ML estimates for known or invented materials

Calculations on Mn2Al3Ni2Ge4PtRh4 [P-4m2] with ML-r2SCAN yield a DOS at EF of 0.377 per eV per atom.
Calculations on Sc2RuCuGa4 [Amm2] with ML-r2SCAN yield a DOS at EF of 0.522 per eV per atom.
With ML-r2SCAN+rVV10, we obtain for Ga3Te [Cmmm] a DOS at EF of 0.341 per eV per atom.
Calculations on Sc2RuZn3 [P6_3/mmc] with ML-r2SCAN yield a DOS at EF of 0.656 per eV per atom.